These calculated values have been blurred a little, so none is exact

When H on interstitial sites in charge state +1 in AlN (wurtzite) is calculated with approximate r2SCAN, the kinetic barrier to long-range diffusion (within the (0 0 1) plane) is 0.85 eV. When Nb at a Hf site paired with a N_i interstitial in monoclinic HfO2 is calculated with approximate HSE06 (remark: Nb_Hf–N_i can rearrange into a lower defect; N_i can rearrange into a lower defect), the binding energy with the Fermi level at mid-gap is 0.45 eV. We ran approximate HSE06 on Be at an Al site in sapphire (Al2O3) and found that its transition level above valence band (0/-1) is 1.57 eV. When Te on As's site next to Te on As's site in zinc-blende AlAs [F-43m] is calculated with approximate HSE06 (remark: the host may rearrange around Te_As–Te_As(0)), the binding energy at E_F = the conduction band's bottom is -0.29 eV. We ran approximate HSE06 on a S_As substitution next to a H_i interstitial in zinc-blende GaAs and found that its fixed-charge binding energy for S_As(+1) + H_i(-1) → S_As–H_i(0) is 0.62 eV. When the Sr_Hf-Ti_Hf pair in Hf0.5Zr0.5O2 in hafnia's polar orthorhombic form, with Hf and Zr in alternate (001) planes is calculated with approximate HSE06, the fixed-charge binding energy for Sr_Hf(-2) + Ti_Hf(-1) → Sr_Hf–Ti_Hf(-3) is 0.25 eV. We ran approximate HSE06 on a single Zn atom replacing Ga as a nearest neighbour of the Ga_Sb substitutional defect in cubic GaSb and found that its E_C − ε(-1/-2) is -0.12 eV. When the nearest-neighbour configuration of Sn on the Si sublattice and C on the O sublattice in α-quartz SiO2 is calculated with approximate HSE06, the E_B (neutral) is 0.13 eV.